Surrogate-model predictions

Diffusion of interstitial Bi in hexagonal boron nitride (P6_3/mmc, #194) (hexagonal, singly positive) was studied in surrogate r²SCAN, where its migration barrier equals 0.25 eV.
Within surrogate r²SCAN, Fe migration by the vacancy mechanism in Si (Fd-3m) (diamond-cubic, on Si's site, paired with a vacancy of Si, charge +1) is found to have a migration barrier of 1.41 eV.
Diffusion of Zn-site Ge via Zn vacancies in hexagonal zinc monoxide (P6_3mc, #186) (wurtzite, net charge 0) was studied in ML-estimated r²SCAN, where its migration barrier equals 1.69 eV.
Within ML-estimated r²SCAN, diffusion of interstitial Zr in cubic cadmium(II) telluride (F-43m, #216) (zinc-blende, doubly positive) is found to have a migration barrier of 1.14 eV.
Within surrogate r²SCAN, diffusion of interstitial W in cubic gallium(III) antimonide (F-43m, #216) (zinc-blende, net charge 0) is found to have a migration barrier of 0.97 eV.
Diffusion of La-site Cu via La vacancies in trigonal lanthanum sesquioxide (P-3m1, #164) (hexagonal, net charge -4) was studied in ML-estimated r²SCAN, where its migration barrier equals 1.67 eV.
Diffusion of Ca-site Sb via Ca vacancies in cubic calcium difluoride (Fm-3m, #225) (fluorite-type, singly positive) was studied in ML-r²SCAN, where its migration barrier equals 2.66 eV.
Within ML-r²SCAN, Nb migration by the interstitial mechanism in SiGe (F-43m) (ordered zinc-blende, charge 0) is found to have a migration barrier of 2.04 eV.
Within ML-r²SCAN, diffusion of C-site O via C vacancies in cubic carborundum (F-43m, #216) (3C, doubly negative) is found to have a migration barrier of 3.84 eV.
Within surrogate HSE, diffusion of As-site Te via As vacancies in cubic gallium monoarsenide (F-43m, #216) (zinc-blende, net charge -4) is found to have a migration barrier of 3.26 eV.